Surrogate-model predictions

compound	case	functional	remark	transition level above valence band (+1/0) [eV]
ferroelectric orthorhombic hafnium oxide	Lu_Hf-V_O pair	surrogate HSE06	shallow levels aren't counted	3.94